Estimated by a model fitted to DFT

Compound, Space group, System, Method, Remark, Result
rutile SnO2, -, Al on Sn's site next to S on O's site, surrogate HSE06, shallow levels aren't counted, thermodynamic +5/+3 level above the valence band 0.99 eV
BN, F-43m, "nearest-neighbor pair of an extra, interstitial Cr atom and I replacing a N atom", ML-HSE06, shallow levels aren't counted, ε(+2/+1) above the valence band maximum 3.53 eV
C-type Sc2O3, -, Te_O substitutional defect with the C-on-O substitution as its nearest neighbour, ML-HSE06, shallow levels aren't counted, position of the 0/-2 level above the VBM 4.04 eV
zircon (ZrSiO4), -, P substituting for O directly beside an interstitial K atom, estimated HSE06, shallow levels aren't counted, position of the +2/0 level above the VBM 2.54 eV
monoclinic HfO2, -, As atom occupying a Hf site paired with Cd substituting for Hf, ML-predicted HSE06, shallow levels aren't counted, thermodynamic -1/-3 level above the valence band 3.69 eV
zinc-blende InP, -, N in place of one P atom paired with a Mn interstitial, estimated HSE06, shallow levels aren't counted, transition level above valence band (+2/+1) 0.39 eV
beta-Si3N4, -, "nearest-neighbor pair of a Si_i interstitial and an extra, interstitial Be atom", ML-predicted HSE06, shallow levels aren't counted, transition level for +4/+2 relative to the VBM 1.35 eV
wurtzite BeO, -, B on Be's site next to Si on Be's site, estimated HSE06, shallow levels aren't counted, -3/-4 thermodynamic level (from VBM) 8.99 eV
monoclinic ZrO2, -, "copper atom occupying a zirconium site next to an extra, interstitial nitrogen atom", ML-predicted HSE06, shallow levels aren't counted, transition level for -2/-3 relative to the VBM 3.34 eV
"hafnon, HfSiO4", -, "nearest-neighbor pair of an extra, interstitial C atom and a vacant Hf site", surrogate HSE06, shallow levels aren't counted, thermodynamic -3/-4 level above the valence band 5.85 eV
β-Ga2O3, C2/m, complex of a Br atom occupying an O site and substitutional Ca on the Ga sublattice, estimated HSE06, shallow levels aren't counted, (+1/0) level measured from the valence band maximum 0.6 eV
bulk 2H-WSe2, -, Al on W's site next to F on Se's site, ML-HSE06, shallow levels aren't counted, E(0/-1) − E_VBM 0.08 eV
rutile TiO2, -, complex of Ba at a Ti site and Mg substituting for Ti, ML-estimated HSE06, shallow levels aren't counted, 0/-2 charge-state transition energy above the VBM 0.69 eV
rock-salt MgO, -, complex of scandium on the magnesium site and a nitrogen atom at an interstitial site, ML-HSE06, shallow levels aren't counted, ε(+3/+2) − E_V 0.56 eV
θ-Al2O3, -, complex of substitutional carbon on the oxygen sublattice and calcium in place of one aluminum atom, ML-HSE06, shallow levels aren't counted, transition level above valence band (-1/-2) 4.48 eV
4H-SiC, -, vacancy on the C site beside an Au atom occupying a Si site, ML-estimated HSE06, shallow levels aren't counted, energy of the -1/-2 transition above the valence band top 2.7 eV